Estimates for ideal, clean interfaces

| Crystal | Method | Remark | Work of interfacial separation [J/m2] |
|---|---|---|---|
| film of PtSn (10-10) (P6_3/mmc) on TiNb3O6 (10-11) (R-3) | ML-predicted r2SCAN+rVV10 | this method failed a lab check: work of separation | 0.8 |
| film of V2AlC (0001) (P6_3/mmc) on BaMoO3 (110) (Pm-3m) | ML-predicted r2SCAN+rVV10 | - | 2.9 |